# Neural-network predictions for real and hypothetical materials (not calculations)

compound  space group  method  estimated band gap [eV]
Rh<sub>3</sub>Pt<sub>4</sub>Co<sub>6</sub>Fe<sub>5</sub>  C2/m, monoclinic  ML-r2SCAN  0.00